Estimated by a model fitted to DFT

Formula; Theory; Work per unit area to separate the interface into two free surfaces [J m-2]
P6/mmm ScB2(10-11)/Pnma TiSi(110) stack; ML-r2SCAN+rVV10; 2.56